Properties predicted by machine learning for known or invented materials (not first-principles results):

When Au8CrSi [R-3m, rhombohedral] is calculated with ML-DFT-r2SCAN, the bulk modulus B is 135 GPa. When CsKCrO4 [P21/m] is calculated with ML-DFT-r2SCAN, the bulk modulus B is 22.2 GPa. We ran ML-r²SCAN+rVV10 on Pr2Si5Ge3S15 [Cm] and found that its bulk modulus B is 25.9 GPa. When Ba7SrCaMg7O16 [R3m] is calculated with ML-DFT-r2SCAN, the bulk modulus B is 89 GPa.